Estimated by a model fitted to DFT

| Compound | Method | Work of separation [J/m²] |
|---|---|---|
| Pnma SnSe(100) on Fdd2 PtF4(010) | ML-r2SCAN+rVV10 | 0.98 |